{"formula": "(ZrO2)0.41(SiO2)0.36(TiO2)0.23 glass", "xc": "ML-r2SCAN+rVV10", "remark": "a learned potential made the glass", "formation energy E_f [eV/atom]": -3.30}
{"formula": "ScPtGe3As9", "sg": "Pm", "xc": "ML-r2SCAN+rVV10", "compression modulus [GPa]": 77}
{"formula": "Ta", "sg": "P63/mmc", "case": "dilute Fe solute", "xc": "ML-r²SCAN", "solution enthalpy referenced to the pure solute element [eV]": 0.44}
{"formula": "Ga0.875Al0.125P–GaP heterointerface (substrate: AlAs(001))", "xc": "ML-HSE06 with spin–orbit coupling", "remark": "this method failed a lab check", "Ec(second layer) - Ec(first layer) [eV]": 0.02}
{"formula": "In0.3125Al0.6875As0.1875P0.8125–InP heterointerface (substrate: InP(001))", "xc": "ML-HSE06 with spin–orbit coupling", "remark": "this method failed a lab check", "Ec(second layer) - Ec(first layer) [eV]": -0.25}
{"formula": "Y3Mn3SnBi8S6O12", "sg": "P-1", "xc": "ML-r²SCAN", "hole effective mass [m_e]": 2.45}
{"formula": "AgInO2 (01-12) contacted by HfTe2 (0001)", "xc": "ML-r2SCAN+rVV10 with HSE06 band edges", "remark": "this method failed a lab check", "electron injection barrier [eV]": 0.51}
{"formula": "1L-arsenene in contact with PtTe", "xc": "ML-r2SCAN+rVV10 with HSE06 band edges", "remark": "this method failed a lab check", "electron injection barrier [eV]": 1.10}
{"formula": "amorphous SiO2/HfO2 with an oxide layer of 75% W and 25% Yb", "xc": "ML-r²SCAN", "remark": "a learned potential made the glass; this method failed a lab check; the HfO2 is largely crystalline", "threshold voltage shift [V]": -0.144}
{"formula": "monoclinic P2 Pd1", "sg": "C2/c, #15", "xc": "ML-r²SCAN", "rigidity modulus [GPa]": 65}
{"formula": "amorphous Ta44Lu40Ti8Nb8 oxide", "xc": "ML-r²SCAN", "remark": "a learned potential made the glass", "static k value": 17.7}
{"formula": "1L-GaS in contact with Sc (10-10)", "xc": "ML-r2SCAN+rVV10 with HSE06 band edges", "remark": "this method failed a lab check", "electron injection barrier [eV]": 1.69}
{"formula": "ScPt5Ga", "sg": "P4/mmm", "case": "(111) surface", "xc": "ML-r²SCAN", "work function [eV]": 4.81}
{"formula": "(In2O3)0.575(ZnO)0.283(WO3)0.142 glass", "xc": "ML-r²SCAN", "remark": "a learned potential made the glass", "static k value": 17.1}
{"formula": "orthorhombic Br1 Se1 Ti1", "sg": "Pmmn, #59", "case": "(001)-oriented surface", "xc": "ML-r2SCAN+rVV10", "work function [eV]": 5.31}
{"formula": "Ge17Si12Te17S54 glass (at.%)", "xc": "ML-r2SCAN+D3", "remark": "a learned potential made the glass", "energy of formation [eV/atom]": -0.32}
{"formula": "MgZnSeS", "sg": "R3m", "case": "Ti on Mg's site, in the growth that favours it most", "xc": "ML-r2SCAN with HSE06 band edges", "remark": "further charges may be stable", "energy of defect formation with the Fermi level at the gap centre [eV]": 0.89}
{"formula": "CrHfVO6", "sg": "P42nm", "case": "(100) surface", "xc": "ML-r2SCAN+rVV10", "specific surface energy [J m⁻²]": 1.32}
{"formula": "cubic GeTe (100) on ZnTe (110)", "xc": "ML-r2SCAN+rVV10", "remark": "this method failed a lab check", "separation work [J m⁻²]": 0.33}
{"formula": "triclinic As1 F6 N1 O1", "sg": "P-1, #2", "xc": "ML-r2SCAN+rVV10", "predicted energy band gap [eV]": 3.28}
{"formula": "amorphous Fe73B18P9", "xc": "ML-r²SCAN", "remark": "a learned potential made the glass", "dens. [g/cc]": 7.10}
{"formula": "triclinic C6H13NO3", "sg": "P-1, #2", "xc": "ML-HSE06", "ε∞": 2.35}
{"formula": "ScPd on Ga2AsSb(001)", "xc": "ML-r²SCAN", "interface energy per unit area [J m⁻²]": 0.05}
{"formula": "Pm-3m ZrIr3(100) on Cmc21 Y3GaO6(110)", "xc": "ML-r2SCAN+rVV10 with HSE06 band edges", "remark": "this method failed a lab check", "electron injection barrier [eV]": 1.91}